Machine-learning estimates for materials that may not exist (not calculations).

When CsUNpO₆ [Imma] is calculated with ML-r²SCAN0, the estimated band-gap energy is 3.63 eV.

We ran ML-DFT (r2SCAN) on Co₃AlTe₂ [P6₃/mmc] and found that its ρ(300 K) is 50 micro-ohm cm.

When a neutral O vacancy in Cd2Fe3Re2O11 [P3m1] (O-rich) is calculated with ML-DFT (r2SCAN), the formation energy is 3.57 eV.

We ran ML-hybrid DFT (HSE06) on Sr₄CaTa₃O₁₂ [Im3̄m] and found that its estimated band-gap energy is 0.00 eV.

When a-Si-Al-Ge-O (cation ratio Si:Al:Ge = 68:28:4) is calculated with ML-r²SCAN+rVV10 (remark: a learned potential made the glass), the volumetric mass density is 2.42 g/cm³.

We ran ML-DFT (r2SCAN) on Ta₃La/HfO₂ (remark: a learned potential made the glass; this method failed a lab check) and found that its effective gate work function φm,eff is 3.32 eV.

We ran ML-r²SCAN with HSE06 band edges on interstitial Lu in LuTaO4 [P2/c] (in the growth that favours it most) (remark: further charges may be stable) and found that its E_form (EF at midgap) is 2.45 eV.

When Li2CaHf2N4 [R-3m] is calculated with ML-hybrid DFT (HSE06), the estimated band-gap energy is 2.05 eV.

When amorphous titanium-iron-phosphorus alloy (46 at.% Ti, 44 at.% Fe and 10 at.% P) is calculated with ML-DFT (r2SCAN) (remark: a learned potential made the glass; the modulus is about 15% above a fully relaxed glass's), the E is 123 GPa.

We ran ML-r²SCAN+rVV10 on Sr₃Ge₇Sb₂As₇P₂₄ [P1̄] and found that its bulk elastic modulus is 40.1 GPa.

We ran ML-DFT (r2SCAN) on La2GeS5 [P21/c] and found that its ion-clamped dielectric constant is 6.42.

We ran ML-r²SCAN with HSE06's shift on a-Al₂₃Hf₉.₃Ca₈.₁O₅₆.₇N₃ (remark: a learned potential made the glass; this method failed a lab check) and found that its estimated Tauc gap is 5.24 eV.

We ran ML-DFT (r2SCAN) on ZrCu4 [Imma] and found that its estimated band-gap energy is 0.00 eV.

When the (210) surface of BaRuIn3 [Pm-3m] is calculated with an ML model of the study of adsorption in HSE06 (starting from r²SCAN's structures), the S adsorption energy (HSE06) is -1.96 eV.

When GaP/GaAs0.25P0.75 on InP(001) is calculated with ML-HSE06 + SOC (remark: this method failed a lab check), the valence band offset ΔEv (positive if lower in GaAs₀.₂₅P₀.₇₅) is -0.06 eV.

When the (112) surface of Na3NpO2Br4 [C2/c] (from the bulk band edges) is calculated with ML-r²SCAN+rVV10, the E_vac − E_VBM is 5.86 eV.